Estimates from a network trained on simulations for real and hypothetical materials (not calculations).

Na2AsP3S6 [Imm2]
functional: ML-r2SCAN+rVV10
shear modulus G: 9.2 GPa

I4/mcm Ta2Ni(110) on Pnna GeAsSe(001)
functional: ML-r2SCAN+rVV10 with HSE06 band edges
remark: this method failed a lab check
n-type barrier height: 1.33 eV

(010)-oriented Hf3Mo2Si3 surface [Cmcm]
functional: ML-DFT (r2SCAN)
work function φ: 3.74 eV

Li2MgSnS4 [I-42m], Mn_Li center, under the most favorable growth conditions for the defect
functional: ML-r2SCAN with HSE06 band edges
remark: further charges may be stable
formation energy ΔEf with the Fermi level at the center of the bandgap: -0.01 eV

R-3m RbLuS2(0001) on P4mm BaTiO3(100)
functional: ML-r2SCAN+rVV10 with HSE06 band edges
valence band offset Ev(RbLuS2) − Ev(BaTiO3): 2.93 eV

LaGa2/GaN (000-1)
functional: ML-r2SCAN with HSE06 band edges
remark: this method failed a lab check
n-type barrier height: 1.02 eV

SnPS3Cl [P21/c], (001) surface
functional: ML-r2SCAN+rVV10
ionization potential: 6.47 eV

AuHfSi2S6 [P2/c]
functional: ML-HSE06+D3
formation energy from the elements: -0.84 eV per atom

FeNb2Te4 [C2/m]
functional: ML-hybrid DFT (HSE06)
estimated energy gap: 0.00 eV

PdTe2 contact to 1L PtSe2
functional: ML-r2SCAN+rVV10
unrelaxed W_sep: 0.31 J m⁻²

a-Y0.87Si0.13O1.57
functional: ML-r2SCAN+rVV10
remark: a learned potential made the glass
energy of formation: -3.74 eV per atom

a-Y0.52Si0.37Ca0.11O1.63
functional: ML-r2SCAN+rVV10
remark: a learned potential made the glass
Young's modulus of elasticity: 95 GPa